Estimates, from a fitted model

# ML-estimated Young's modulus E [GPa]; ML-estimated highest optical phonon frequency [cm-1]; ML-estimated modulus of compression [GPa]; ML-estimated average volume per atom [Å³]
Ni1.98Ta0.1455V0.8245Al1.05 | 162 324 177 12.4
HgAu | 40.0 108 84 19.3
Nb0.8Mn2.2 | 211 298 147 13.5
Ti0.5Ce0.5 | 47.0 185 44.9 25
Zr0.79Nb0.21C | 437 606 231 12.6
AsTe2 | 40.2 189 34.3 29
TiCu0.2Ni0.824Sn | 159 278 120 17.5
MgRu2 | 162 325 181 15.3